Surrogate-model predictions

At the ML-predicted hybrid DFT (HSE06) level, a complex of P at the Si position and a C interstitial defect in alpha-quartz silica in P3221 (remark: shallow levels aren't counted) shows a trap level Et − Ev (2+/3+) of 1 eV.
According to ML-predicted hybrid DFT (HSE06), a complex of a substitutional H impurity and a N interstitial defect in cubic diamond (carbon) (remark: shallow levels aren't counted) has an acceptor ionization energy (-/0) of 3.04 eV.
According to ML-estimated hybrid DFT (HSE06), a complex of B at the Hf position and a N interstitial defect in baddeleyite-type hafnium oxide (remark: shallow levels aren't counted) has a trap level Et − Ev (+/2+) of 1.67 eV.
At the ML-hybrid DFT (HSE06) level, a complex of Ca at the Ga position and a vanadium interstitial defect in wurtzite gallium nitride in P63mc (remark: shallow levels aren't counted) shows a trap level Et − Ev (+/2+) of 1.82 eV.
According to ML-estimated hybrid DFT (HSE06), a complex of Se at the Si position and the C vacancy in 4H-silicon carbide in P63mc (remark: shallow levels aren't counted) has a trap level Et − Ev (3+/4+) of 0.01 eV.
According to ML-predicted hybrid DFT (HSE06), a complex of Fe at the B position and the B vacancy in h-boron nitride (remark: shallow levels aren't counted) has a trap level Et − Ev (3-/2-) of 4.8 eV.
At the ML-predicted hybrid DFT (HSE06) level, a complex of a substitutional Mg impurity and a C interstitial defect in diamond cubic silicon (remark: shallow levels aren't counted) shows a trap level Et − Ev (0/+) of 0.31 eV.
According to ML-hybrid DFT (HSE06), a complex of Sn at the In position and a Cu interstitial defect in cubic indium phosphide in F-43m (remark: shallow levels aren't counted) has a trap level Et − Ev (0/+) of 1.35 eV.
According to ML-estimated hybrid DFT (HSE06), a complex of As at the Se position and the Se vacancy in 2H-tungsten diselenide (remark: shallow levels aren't counted) has an acceptor ionization energy (-/0) of 0.41 eV.
According to surrogate hybrid DFT (HSE06), C on O's site next to Ti on Si's site in Si2N2O in Cmc21 (remark: shallow levels aren't counted) has a trap level Et − Ev (+/2+) of 0.26 eV.
According to ML-predicted hybrid DFT (HSE06), a complex of Ge at the In position and Sc at the In position in bixbyite indium oxide in Ia-3 (remark: shallow levels aren't counted) has a trap level Et − Ev (+/2+) of 0.24 eV.
According to surrogate hybrid DFT (HSE06), B on Be's site next to Ge on Be's site in wurtzite BeO in P63mc (remark: shallow levels aren't counted) has a trap level Et − Ev (4-/3-) of 9 eV.
According to surrogate hybrid DFT (HSE06), a complex of Zr at the W position and an O interstitial defect in 2H-tungsten disulfide (remark: shallow levels aren't counted) has a trap level Et − Ev (2-/-) of 0.67 eV.
At the surrogate hybrid DFT (HSE06) level, a complex of Ca at the Zr position and Mg at the Zr position in monoclinic zirconia (remark: shallow levels aren't counted) shows a trap level Et − Ev (2-/0) of 1.33 eV.
According to ML-hybrid DFT (HSE06), a complex of Hf at the Al position and Zn at the Al position in rhombohedral lanthanum aluminate in R-3c (remark: shallow levels aren't counted) has a trap level Et − Ev (0/+) of 0.53 eV.
At the surrogate hybrid DFT (HSE06) level, a complex of As at the Al position and Ca at the Al position in wurtzite aluminum nitride in P63mc (remark: shallow levels aren't counted) shows a trap level Et − Ev (-/+) of 3.64 eV.